Estimates, from a fitted model

Columns: ML-estimated elastic constant C11 [GPa]; ML-estimated bulk modulus B [GPa]; ML-estimated linear thermal expansion coefficient [ppm/°C]
Rb2AgBiCl6 (space group Fm-3m) 43.6, 27, 24.1
FeCo2F9 71, 26, 17.5
BaO0.94Cu0.06 (space group Fm-3m) 117, 70, 15.9
Ba3CuSb2Se9 59, 35, 15.4
LuRh4W 321, 220, 8.4
PdTiNi 220, 170, 11.8
Ti0.49V0.51 150, 120, 8.2
Ta7YO19 261, 190, 4.5